Sr2Pt3InZn4 in P-4m2, No. 115 / ML-r2SCAN / predicted band gap with spin-orbit coupling: 0.0 eV
Li2Sm2MoSe2O2F6 in P-1, No. 2 / ML-r2SCAN (remark: 4f levels left out) / predicted band gap with spin-orbit coupling: 1.1 eV
TlF3 in Cmcm, No. 63 / ML-HSE06 / predicted band gap with spin-orbit coupling: 3.5 eV
SrLaMgNbO6 in F-43m, No. 216 / ML-HSE06 / predicted band gap with spin-orbit coupling: 4.7 eV